* a-Se0.52Ga0.34S0.09Ge0.05: ML-r2SCAN+rVV10 (remark: a learned potential made the glass) dens. 4.54 g cm⁻³
* amorphous Hf68Al23Sr9 oxide: ML-r2SCAN+rVV10 (remark: a learned potential made the glass) dens. 7.83 g cm⁻³
* amorphous Fe0.75Zr0.13W0.12 alloy: ML-DFT (r2SCAN) (remark: a learned potential made the glass) dens. 9.17 g cm⁻³
* a-Se0.43S0.38Ge0.15Te0.04: ML-r2SCAN+rVV10 (remark: a learned potential made the glass) dens. 3.48 g cm⁻³